# Estimates from a network trained on simulations (not first-principles results)

Calculations on the BaO-terminated cubic perovskite-structured BaZrO3(001)/CuAu(101) interface with ML-r²SCAN+rVV10 (remark: this method failed a lab check) yield a W_sep of 0.80 J m⁻².
Calculations on Au(111) on Pd2Si(0001) (Fe2P structure) with ML-r²SCAN+rVV10 (remark: this method failed a lab check) yield a W_sep of 2.43 J m⁻².